A fitted model's guesses for real and hypothetical materials (not calculations).

ML-DFT-r2SCAN gives orthorhombic Ir2 K6 O9 (Pmmn) a B_0 of 34.7 GPa.

ML-HSE06 + SOC predicts that AlAs0.25Sb0.75/InAs0.875Sb0.125 on GaSb(001) (remark: this method failed a lab check) has a conduction band step from the first layer to the second layer of -1.23 eV.